Estimates, from a fitted model

# ML-estimated band gap [eV]; ML-estimated volume per atom [Å³/atom]; ML-estimated highest optical phonon frequency [cm⁻¹]; ML-estimated thermal conductivity κ [W/(m K)]; ML-estimated bulk modulus [GPa]
BaBi2S2Se2 0.97, 29, 264, 0.57, 33.5
AgScSe2 1.35, 22, 246, 1.1, 61
La6RuSe12 0.88, 26, 228, 0.8, 67
Ba0.85Sr0.15Si2 1.21, 27, 487, 4.0, 35.5
GdSrNaTe3 2.27, 33, 168, 1.1, 30.8
BeIn2O4 3.60, 11.1, 810, 12, 184
Dy6Mg(GeSe7)2 1.83, 24, 287, 0.76, 61
Li3GaS3 3.93, 18.2, 450, 3.8, 40.1
RbZnAs 1.16, 28, 228, 3.2, 34.8
Lu0.6Er0.4VCl4 2.87, 25, 360, 1.3, 25.6
KMnS4 2.02, 25, 483, 1.7, 20.0
Ba2CoAg2Te2O2 1.29, 22, 386, 1.1, 54
Li3La4Tm3S12 2.54, 22, 375, 1.0, 61
Zr0.96TaTi0.04N3 1.66, 11.2, 820, 5.8, 252
SnCl1.9Br0.1 3.78, 27, 259, 0.66, 24.9
Na2BeGe2S6 3.15, 22, 598, 1.5, 28.3
Ga1.68Sb0.32Te0.15 0.73, 23, 217, 6.6, 49.9
orthorhombic TbSc0.94Y0.06O3 (Pnma) 5.62, 12.5, 667, 2.3, 178
Sr0.15Eu0.85Zn2As2 (P-3m1) 1.06, 22, 213, 2.5, 55
MgIn4As4Se 0.81, 28, 295, 4.6, 55
Nd2Ge2Se7 1.53, 26, 295, 0.8, 44.0
Sb1.9Cr0.1Te3 0.26, 32, 172, 1.0, 35.3
Sr3CsH3SeO3N2 2.51, 17.9, 2800, 1.0, 31.1
FeTeO 0.87, 16.6, 485, 7.5, 75